compound; theory; φBn [eV]
Pt3Sn(111) on TeO2(100) (paratellurite structure); ML-r2SCAN+rVV10 with HSE06 band edges; 2.10
PbWO4(101) with an Ag(001) overlayer; ML-r2SCAN+rVV10 with HSE06 band edges; 1.78
polar orthorhombic hafnia-structured HfO2(210) with a Re(0001) overlayer; ML-r2SCAN+rVV10 with HSE06 band edges; 2.53
BaO-ended BaZrO3(001) with a Cr(110) overlayer; ML-r2SCAN+rVV10 with HSE06 band edges; 1.04
MgF2(110) with a Pd(001) overlayer; ML-r2SCAN+rVV10 with HSE06 band edges; 3.41
RuAl(110) on ZnO(11−20) (wurtzite structure); ML-r2SCAN+rVV10 with HSE06 band edges; -0.04
ZnTiO3(0001) with a Bi(0001) overlayer; ML-r2SCAN+rVV10 with HSE06 band edges; 2.25
LiGaO2(010) with a Tl(0001) overlayer; ML-r2SCAN+rVV10 with HSE06 band edges; 1.50
Sc(0001) on NaCl(110) (rock salt structure); ML-r2SCAN+rVV10 with HSE06 band edges; 1.06
Rh(001) on CaZrO3(001) (orthorhombic perovskite structure); ML-r2SCAN+rVV10 with HSE06 band edges; 2.27
corundum-structured In2O3(0001) with a Ta(110) overlayer; ML-r2SCAN+rVV10 with HSE06 band edges; -0.74
Rh(111) on Na2O(110) (antifluorite structure); ML-r2SCAN+rVV10 with HSE06 band edges; 1.14